Estimates for ideal, clean interfaces

Pd(100) [Fm3̄m]/PtSe₂(0001) [P3̄m1] interface | ML-r²SCAN+rVV10 | work of separation 1.81 J m⁻²
V₂MoO₈(010) [Cmm2]/Sr₂PdO₃(001) [Immm] interface | ML-r²SCAN+rVV10 | work of separation 1.96 J m⁻²
P4/mmm NbRu(101) on P63/mcm Ti5Si3(10-10) | ML-r²SCAN+rVV10 | work of separation 4.62 J m⁻²
K(110) deposited on Ti₅Si₃(101̄0) (Mn5Si3 type) | ML-r²SCAN+rVV10 (remark: this method has passed no lab check, and failed one on pairs that react) | work of separation 1.13 J m⁻²
RuB₂(001) [Pmmn]/V₃Ge(100) [Pm3̄n] interface | ML-r²SCAN+rVV10 | work of separation 5.27 J m⁻²
R-3m Bi(0001) on P63/mmc Ti(0001) | ML-r²SCAN+rVV10 | work of separation 1.78 J m⁻²
I-4 Ti3Ge(101) on Im-3m Mo(110) | ML-r²SCAN+rVV10 | work of separation 4.38 J m⁻²
RuAl(110) [Pm3̄m]/Ca₂Ga₂O₅(010) [Ima2] interface | ML-r²SCAN+rVV10 (remark: this method failed a lab check: work of separation) | work of separation 2.17 J m⁻²
RbLaSe₂(0001) [R3̄m]/YF₃(101) [Pnma] interface | ML-r²SCAN+rVV10 | work of separation 0.25 J m⁻²
F-43m ZnS(110) on Ia-3 Gd2O3(110) | ML-r²SCAN+rVV10 | work of separation 1.12 J m⁻²
TaAs(103) [I4₁md]/DyCl₃(010) [Cmcm] interface | ML-r²SCAN+rVV10 (remark: this method failed a lab check: work of separation) | work of separation 0.22 J m⁻²
Cu₂SnTe₃(101) [Imm2]/CaCd₂As₂(0001) [P3̄m1] interface | ML-r²SCAN+rVV10 (remark: this method failed a lab check: work of separation) | work of separation 0.72 J m⁻²
Ca(001) deposited on B-ended TaB₂(0001) (aluminium diboride type) | ML-r²SCAN+rVV10 (remark: this method has passed no lab check, and failed one on pairs that react) | work of separation 2.93 J m⁻²
Ti(0001) deposited on CeO₂(110) (fluorite type) | ML-r²SCAN+rVV10 (remark: this method failed a lab check: a work of adhesion's change between two substrates) | work of separation 3.68 J m⁻²
Rh(100) [Fm3̄m]/Ba₃Nb₂O₈(011̄2) [R3̄m] interface | ML-r²SCAN+rVV10 (remark: this method failed a lab check: work of separation) | work of separation 0.99 J m⁻²
Pm-3n Nb3Au(110) on Fm-3m KCl(110) | ML-r²SCAN+rVV10 (remark: this method failed a lab check: work of separation) | work of separation 0.69 J m⁻²
Im-3m W(100) on C2/m HgCdO2(010) | ML-r²SCAN+rVV10 (remark: this method failed a lab check: work of separation) | work of separation 3.8 J m⁻²
ZnSnF₆(011̄2) [R3̄]/Ba₃As₂O₈(0001) [R3̄m] interface | ML-r²SCAN+rVV10 | work of separation 0.31 J m⁻²
Ag(100) [Fm3̄m]/YSi(010) [Cmcm] interface | ML-r²SCAN+rVV10 | work of separation 1.82 J m⁻²
Sn(100) [I4₁/amd]/TbAs(100) [Fm3̄m] interface | ML-r²SCAN+rVV10 | work of separation 0.86 J m⁻²
TiAl(101) deposited on SrO-ended SrTiO₃(001) (cubic perovskite type) | ML-r²SCAN+rVV10 (remark: this method failed a lab check: a work of adhesion's change between two substrates) | work of separation 0.98 J m⁻²
R-3m NaRhO2(10-14) on Fm-3m GeTe(100) | ML-r²SCAN+rVV10 | work of separation 1.27 J m⁻²
Pb(111) [Fm3̄m]/Ag₂SO₄(001) [Fddd] interface | ML-r²SCAN+rVV10 (remark: this method failed a lab check: work of separation) | work of separation 0.76 J m⁻²
BeTe(110) [F4̄3m]/SrAu₂O₄(110) [I4₁/a] interface | ML-r²SCAN+rVV10 | work of separation 2.19 J m⁻²